Estimated by a model fitted to DFT

Compound & Space group & Case & Theory & Result \\
\hline
carbon & #227 & substitutional Ge dopant complexed with a Co interstitial defect & ML-estimated DFT-HSE06 & binding energy (positive if they attract) (Ge_C(0) + Co_i(-1) → Ge_C–Co_i(-1)) 0.69 eV \\
zinc-blende InP & F-43m & As on In's site next to interstitial Li & ML-predicted DFT-HSE06 & binding energy (positive if they attract) (As_In(0) + Li_i(+1) → As_In–Li_i(+1)) 0.38 eV \\
c-silicon & - & Si self-interstitial complexed with a vanadium interstitial defect & ML-DFT-HSE06 & binding energy (positive if they attract) (between neutral defects) 2.46 eV \\
tungstenite (tungsten disulphide) & #194 & W vacancy defect complexed with a Be interstitial defect & ML-DFT-HSE06 & binding energy (positive if they attract) (Fermi level at the conduction band's bottom) 2.72 eV \\
IGZO & #10 & Zr substitutional on Zn complexed with a Mn interstitial defect, an ordered alloy & ML-DFT-HSE06 & binding energy (positive if they attract) (Zr_Zn(+2) + Mn_i(0) → Zr_Zn–Mn_i(+2)) 0.17 eV \\
alpha-gallium(III) nitride & - & Ge substitutional on Ga complexed with an O interstitial defect & estimated DFT-HSE06 & binding energy (positive if they attract) (Ge_Ga(+1) + O_i(-2) → Ge_Ga–O_i(-1)) 0.89 eV \\
HZO & #7 & Cd substitutional on Hf complexed with an In substitutional on Hf, an ordered alloy & ML-estimated DFT-HSE06 & binding energy (positive if they attract) (between neutral defects) 0.62 eV \\
monoclinic HfO2 & P21/c & B on Hf's site next to Sc on Hf's site & ML-predicted DFT-HSE06 & binding energy (positive if they attract) (Fermi level at the host's own trapped hole's level) 0.79 eV \\
beta-gallium(III) oxide & - & gallium divacancy & surrogate DFT-HSE06 & binding energy (positive if they attract) (v_Ga(-1) + v_Ga(-1) → v_Ga–v_Ga(-2)) 0.62 eV \\
beta-Si3N4 & P63/m & Ca on Si's site next to In on Si's site & ML-DFT-HSE06 & binding energy (positive if they attract) (between neutral defects) 0.81 eV \\
wurtzite aluminum nitride & - & As substitutional on Al complexed with the N self-interstitial & ML-estimated DFT-HSE06 & binding energy (positive if they attract) (As_Al(+2) + N_i(-1) → As_Al–N_i(+1)) 2.14 eV \\
4H-silicon carbide & - & Si-on-C antisite defect complexed with a C vacancy defect & ML-DFT-HSE06 & binding energy (positive if they attract) (between neutral defects) 1.21 eV \\